Approximate values: calculated results with some random noise added.

Estimated site energy when replacing aluminum in the interior of Al0.25Ga0.75As, with the main interface site taken as zero for the Mg-for-Al or Mg-for-Ga substitution at the heterointerface of Al0.25Ga0.75As on (001)-oriented GaAs (2D concentration of 1.56×10¹⁴ atoms per cm²) (approximate r2SCAN): about 0.10 eV.
The approximate HSE06 metastable (+2/+1) charge transition level below the CBM for C on O's site next to interstitial H in beta-Ga2O3 (C2/m) is 2.65 eV.
Note that the approximate r2SCAN+rVV10 separation work for a film of cubic indium arsenide (100) on tetragonal mercuric iodide (001) is 0.05 J/m^2.
Note on the 2D heterostructure tin disulfide/bismuth tellurobromide: CBM of SnS2 relative to BiTeBr with approximate r2SCAN+rVV10 with HSE06 band edges is about 1.31 eV.
We consider Sc in place of Al, Ga or In at the interface of In0.5Al0.5P on In0.5Ga0.5P(001) (0.78×10¹⁴ per cm²), for which the approximate r2SCAN energy of segregation to the interface from within In0.5Al0.5P is 0.0 eV.
Note that the approximate r2SCAN ΔE_seg (bulk Ge → interface) for Ga incorporated on Ge or Si sites at the boundary between the Ge layer and the underlying Si(111) (2D concentration of 1.95×10¹⁴ atoms per cm²) is about 0.1 eV.
